Compound  Functional  Remark  Valence band offset of the first layer with respect to the second layer [eV]
β-Ga1.25Al0.75O3/β-AlGaO3 heterojunction (substrate: β-Al0.5In0.25Ga1.25O3(−201))  an ML model of a dielectric-dependent hybrid+SOC  this method failed a lab check  0.07
β-Al1.25In0.25Ga0.5O3/β-Al0.5In0.25Ga1.25O3 heterojunction (substrate: β-Al0.75Ga1.25O3(001))  an ML model of a dielectric-dependent hybrid+SOC  this method failed a lab check  -0.28
Bi0.5La0.5ScO3/PbTiO3 heterojunction (substrate: Ba0.5Sr0.5Hf0.25Sn0.75O3(001))  an ML model of a dielectric-dependent hybrid+SOC  this method failed a lab check  -0.29
β-In0.25Ga1.75O3/β-Al0.75Ga1.25O3 on β-AlIn0.25Ga0.75O3(001)  an ML model of a dielectric-dependent hybrid+SOC  this method failed a lab check  0.06
Ca0.5Pb0.5Zr0.75Ti0.25O3/BiLu0.75In0.25O3 heterojunction (substrate: PbHf0.75Sn0.25O3(001))  an ML model of a dielectric-dependent hybrid+SOC  this method failed a lab check  0.02
AgTaO3/YScO3 heterojunction (substrate: SrTiO3(001))  an ML model of a dielectric-dependent hybrid+SOC  this method failed a lab check  0.73
β-Al0.75In0.5Ga0.75O3/β-Al1.5In0.25Ga0.25O3 heterojunction (substrate: β-Ga2O3(010))  an ML model of a dielectric-dependent hybrid+SOC  this method failed a lab check  0.23
SrSn0.5Zr0.5O3/PbTiO3 heterojunction (substrate: SrTiO3(001))  an ML model of a dielectric-dependent hybrid+SOC  this method failed a lab check  -1.79
BaSn0.5Ge0.5O3/AgNbO3 on Sr0.5Ca0.5SnO3(001)  an ML model of a dielectric-dependent hybrid+SOC  this method failed a lab check  -0.90
CaSnO3/SrSnO3 heterojunction (substrate: SrTiO3(001))  an ML model of a dielectric-dependent hybrid+SOC  this method failed a lab check  -0.04
Ba0.5Pb0.5Hf0.25Ge0.75O3/PbSnO3 heterojunction (substrate: LaScO3(001))  an ML model of a dielectric-dependent hybrid+SOC  this method failed a lab check  -0.10
β-AlGa0.75In0.25O3/β-Ga2O3 heterojunction (substrate: β-Al0.5Ga1.5O3(010))  an ML model of a dielectric-dependent hybrid+SOC  this method failed a lab check  -0.05
CaSnO3/KTa0.25Nb0.75O3 on AgTaO3(001)  an ML model of a dielectric-dependent hybrid+SOC  this method failed a lab check  -0.70
LaIn0.75Ga0.25O3/BiLu0.5Sc0.5O3 heterojunction (substrate: GdScO3(001))  an ML model of a dielectric-dependent hybrid+SOC  this method failed a lab check  -0.70
KTaO3/PbSnO3 on KNbO3(001)  an ML model of a dielectric-dependent hybrid+SOC  this method failed a lab check  -0.59
Na0.5Ag0.5TaO3/PbZr0.25Ti0.75O3 on YLuO3(001)  an ML model of a dielectric-dependent hybrid+SOC  this method failed a lab check  -0.58
Ca0.5Pb0.5Zr0.25Ti0.75O3/LaGaO3 on LaAl0.5Ga0.5O3(001)  an ML model of a dielectric-dependent hybrid+SOC  this method failed a lab check  1.53
β-Ga1.25Al0.75O3/β-Al1.25In0.25Ga0.5O3 heterojunction (substrate: β-Al0.5In0.5GaO3(−201))  an ML model of a dielectric-dependent hybrid+SOC  this method failed a lab check  0.10
Pb0.5Sr0.5SnO3/LaLu0.5Sc0.5O3 heterojunction (substrate: NdScO3(001))  an ML model of a dielectric-dependent hybrid+SOC  this method failed a lab check  0.11
β-Al0.25In0.25Ga1.5O3/β-AlIn0.25Ga0.75O3 on β-AlIn0.25Ga0.75O3(010)  an ML model of a dielectric-dependent hybrid+SOC  this method failed a lab check  0.10
Pb0.5Ba0.5TiO3/KTaO3 heterojunction (substrate: KSbO3(001))  an ML model of a dielectric-dependent hybrid+SOC  this method failed a lab check  1.02
LaScO3/KSb0.75Ta0.25O3 heterojunction (substrate: YScO3(001))  an ML model of a dielectric-dependent hybrid+SOC  this method failed a lab check  0.58
La0.5Bi0.5ScO3/LaAl0.5In0.5O3 on SrTiO3(001)  an ML model of a dielectric-dependent hybrid+SOC  this method failed a lab check  1.10
β-Al0.25In0.5Ga1.25O3/β-Al0.75Ga1.25O3 on β-Al1.25In0.25Ga0.5O3(001)  an ML model of a dielectric-dependent hybrid+SOC  this method failed a lab check  0.30
KSb0.75Nb0.25O3/Ag0.5K0.5NbO3 heterojunction (substrate: BaHf0.25Ti0.75O3(001))  an ML model of a dielectric-dependent hybrid+SOC  this method failed a lab check  -0.67
NaSbO3/NaTaO3 heterojunction (substrate: SrZr0.25Hf0.75O3(001))  an ML model of a dielectric-dependent hybrid+SOC  this method failed a lab check  -0.29
β-Al0.75In0.5Ga0.75O3/β-Ga0.75Al1.25O3 heterojunction (substrate: β-Al0.25Ga1.75O3(010))  an ML model of a dielectric-dependent hybrid+SOC  this method failed a lab check  0.14
β-In0.5Al0.5GaO3/β-Ga1.75Al0.25O3 heterojunction (substrate: β-AlGaO3(−201))  an ML model of a dielectric-dependent hybrid+SOC  this method failed a lab check  0.50
AgTa0.75Nb0.25O3/Sr0.5Pb0.5HfO3 on SrZrO3(001)  an ML model of a dielectric-dependent hybrid+SOC  this method failed a lab check  -0.15
LaGaO3/NaSbO3 heterojunction (substrate: K0.5Ag0.5NbO3(001))  an ML model of a dielectric-dependent hybrid+SOC  this method failed a lab check  0.57
CaHf0.5Ti0.5O3/CaTiO3 on SrTiO3(001)  an ML model of a dielectric-dependent hybrid+SOC  this method failed a lab check  -0.29
LaSc0.25Al0.75O3/KNb0.25Ta0.75O3 heterojunction (substrate: PbTiO3(001))  an ML model of a dielectric-dependent hybrid+SOC  this method failed a lab check  0.11